GaInZn<sub>11</sub> (space group C2/m, No. 12); ML-r2SCAN; reflectivity (550 nm) 86.8 %
Cr<sub>2</sub>Ni<sub>3</sub>Rh<sub>3</sub> (space group Amm2, No. 38); ML-r2SCAN; reflectivity (550 nm) 66.9 %
Cr<sub>5</sub>Hf (space group Cmmm, No. 65); ML-r2SCAN; reflectivity (550 nm) 51.2 %
Cu<sub>3</sub>HfSc<sub>2</sub> (space group P4/mmm, No. 123); ML-r2SCAN; reflectivity (550 nm) 39.5 %
MgPV<sub>2</sub> (space group R3m, No. 160); ML-r2SCAN; reflectivity (550 nm) 49.1 %
Al<sub>3</sub>Ca<sub>2</sub>MgPt<sub>4</sub> (space group P-4m2, No. 115); ML-r2SCAN; reflectivity (550 nm) 65.2 %
CuPd<sub>2</sub>Pt<sub>9</sub> (space group P4/mmm, No. 123); ML-r2SCAN; reflectivity (550 nm) 76.0 %
Ag<sub>3</sub>GaLa<sub>2</sub>Zn<sub>4</sub> (space group P-4m2, No. 115); ML-r2SCAN; reflectivity (550 nm) 61.7 %
Ag<sub>2</sub>InPd<sub>16</sub>Ru<sub>3</sub> (space group I4mm, No. 107); ML-r2SCAN; reflectivity (550 nm) 68.7 %
PdTaTi (space group P4/nmm, No. 129); ML-r2SCAN; reflectivity (550 nm) 57.9 %
Au<sub>8</sub>Nb<sub>3</sub>W (space group P3m1, No. 156); ML-r2SCAN; reflectivity (550 nm) 57.7 %
BPd<sub>2</sub>Si<sub>2</sub>Y<sub>2</sub> (space group C2/m, No. 12); ML-r2SCAN; reflectivity (550 nm) 44.6 %
Si<sub>2</sub>Y<sub>6</sub>Zn (space group Immm, No. 71); ML-r2SCAN; reflectivity (550 nm) 49.6 %
As<sub>2</sub>ScY (space group Pmmn, No. 59); ML-r2SCAN+rVV10; reflectivity (550 nm) 39.5 %
Al<sub>5</sub>Hf<sub>8</sub>Ru<sub>2</sub>Zr<sub>3</sub> (space group P6<sub>3</sub>/m, No. 176); ML-r2SCAN; reflectivity (550 nm) 53.6 %
YPtGe2 (space group R-3m); ML-r2SCAN; reflectivity (550 nm) 47.2 %
Ir<sub>2</sub>NiTi (space group P4/mmm, No. 123); ML-r2SCAN; reflectivity (550 nm) 64.3 %
CaPtZnGa2 (space group P4/nmm); ML-r2SCAN; reflectivity (550 nm) 68.0 %
Cu<sub>4</sub>Ge<sub>3</sub>La<sub>2</sub>Rh (space group P-4m2, No. 115); ML-r2SCAN; reflectivity (550 nm) 52.1 %
Au<sub>2</sub>CdIn (space group Fm-3m, No. 225); ML-r2SCAN; reflectivity (550 nm) 83.0 %
Al<sub>3</sub>CuPtSn<sub>2</sub> (space group P6<sub>3</sub>/mmc, No. 194); ML-r2SCAN; reflectivity (550 nm) 66.6 %
InPdSb (space group Aem2, No. 39); ML-r2SCAN; reflectivity (550 nm) 62.3 %
Ga<sub>5</sub>Ge<sub>3</sub>PdPt<sub>3</sub>Ta (space group F-43m, No. 216); ML-r2SCAN; reflectivity (550 nm) 51.6 %
CuPd<sub>4</sub>Se<sub>8</sub> (space group F-43m, No. 216); ML-r2SCAN; reflectivity (550 nm) 53.5 %